According to ML-r²SCAN+rVV10, amorphous 38.9Al2O3-40.3TiO2-20.8TeO2 (mol%) (remark: a learned potential made the glass) has a mass density (ρ) of 3.87 g/cc.
According to ML-r²SCAN, the (110) face of HfO2 (P4_12_12, No. 92) (from the bulk band edges) has an IP of 6.56 eV.